This document contains no calculations or measurements, only machine-learned estimates of what each named method would give. Some random noise has been added.

Method: ML-r2SCAN; property: solute segregation energy (energy with the dopant at its preferred interface site less that with it in the semiconductor); structure: the Hf interstitial sitting between the ScCu (relaxed from COD 1523972) film and the germanium(110) surface (remark: an idealized interface); value: -3.0 eV.
What does ML-r2SCAN give for the segregation energy per atom (most stable interface position minus a position inside the semiconductor) of an extra H atom between lattice sites at an interface site in the a-Ta0.7Ga0.3O2.2/silicon(001) stack (remark: an idealized interface; a learned potential made the glass)? -1.7 eV.
Our ML-r2SCAN estimate of the dopant segregation energy (best interface site relative to the semiconductor interior, negative if the interface is preferred) for a single C interstitial at the magnesium/silicon(111) interface (remark: an idealized interface) is -2.2 eV.
With the ML-r2SCAN functional, the bulk-to-interface segregation energy for Bi at a site normally held by Si sitting between the YZn3 (relaxed from COD 2106397) film and the silicon(110) surface (remark: an idealized interface) works out to about -1.1 eV.
Result for one C atom in an interstitial position located at the silicon(111)/tin boundary (remark: an idealized interface), ML-r2SCAN level, dopant segregation energy (best interface site relative to the semiconductor interior, negative if the interface is preferred): -1.08 eV.
Question: For an extra Mn atom between lattice sites at the interface between ScPt3 (relaxed from COD 1523300) and silicon(111) (remark: an idealized interface), what is the segregation energy (energy change on moving the dopant from inside the semiconductor to its most stable interface site) in ML-r2SCAN? Answer: -1.6 eV.
For the S_Si substitutional defect at the copper disulfide/silicon(110) interface (remark: an idealized interface), ML-r2SCAN gives the segregation energy as about -1.0 eV.
